Note: every value here is a machine-learned estimate of the named method's result; none was calculated or measured. Some random noise has been added.

The ML-estimated HSE06 binding energy (cost of moving the two defects far apart, all species neutral) for a pair of adjacent defects in rock-salt MgO comprising the Br-on-O substitution and substitutional C on the Mg site is 2.0 eV.
Entry for a single Bi atom replacing Sc adjacent to interstitial H in Sc2O3 (Ia-3): ML-estimated HSE06 neutral-pair binding energy = 1.27 eV.
Entry for one Fe atom in an interstitial position directly beside P substituting for N in GaN (P63mc): ML-estimated HSE06 neutral-pair binding energy (positive when the pair is more stable than its separate neutral parts) = about 1.46 eV.
Checked the ML-estimated HSE06 total neutral-cluster binding energy for the Al2BeV complex in Si (Fd-3m) and got 3.6 eV.
The ML-estimated r2SCAN value of the segregation energy for a single N atom replacing Si placed at the NbSi2 (CrSi2 type)-on-SiGe(110) interface (remark: an idealized interface) is -2.34 eV.
For substitutional Ti on the Zn site in the first coordination shell of one Li atom in an interstitial position in wurtzite ZnO, ML-estimated HSE06 gives the binding energy (cost of moving the two defects far apart, all species neutral) as 0.5 eV.
For reference, the ML-estimated HSE06 complex binding energy (sum of the two neutral formation energies minus that of the neutral pair) for a complex of a single Mn interstitial and an extra Zn atom between lattice sites at nearest-neighbour separation in LaAlO3 is about 1.6 eV.
Method: ML-estimated HSE06; property: pair binding energy (neutral charge states, negative if unbound); structure: N at a site normally held by P in the first coordination shell of Sc at an interstitial site in zinc-blende InP; value: 0.88 eV.
With ML-estimated r2SCAN, the solute segregation energy (energy with the dopant at its preferred interface site less that with it in the semiconductor) for Ti at an interstitial site where TaNi2 (relaxed from COD 1522278) meets Ge(111) (remark: an idealized interface) is -3.18 eV.
Based on ML-estimated HSE06, the binding energy of the added interstitial for interstitial Nb attached to a monovacancy with three C substituted in its first shell in germanium (remark: all defects neutral) is estimated at about 5.6 eV.
In the ML-estimated r2SCAN+rVV10 description of the Au(111)-on-rhombohedral oxyfluoride-type YOF(0001) interface carrying 12.1 Cl atoms per square nanometre (remark: this method failed a lab check: a work of adhesion's change between two substrates), the relaxed separation work (lower of the values for leaving the impurity on the film or on the substrate) is 0.50 J/m2.
We consider Na at an interstitial site bound to a cluster of two Ga substituted next to a vacancy in silicon, for which the ML-estimated HSE06 attachment energy (one extra neutral interstitial joining a neutral cluster, positive if bound) is about 2.4 eV.
The value we adopt for the ML-estimated HSE06 total association energy (energy released when the vacancy and all dopants come together, all species neutral) of a complex of one vacancy and three B and one Bi on adjoining lattice sites in silicon is about 4.26 eV.
We report the ML-estimated r2SCAN interfacial segregation energy for YPb2 (relaxed from COD 1523371) on SiGe(110) with Sb occupying one Si site at the interface (remark: an idealized interface) as -1.13 eV.
System: monolayer WSe2 containing the B adatom and substitutional H on the Se site as nearest neighbours; functional: ML-estimated HSE06; binding energy (separated minus paired, all defects neutral): about 3.1 eV.
In ML-estimated HSE06, the pairwise binding energy associated with C occupying one F site directly beside substitutional H on the F site in fluorite CaF2 (remark: all defects neutral) is 1.7 eV.
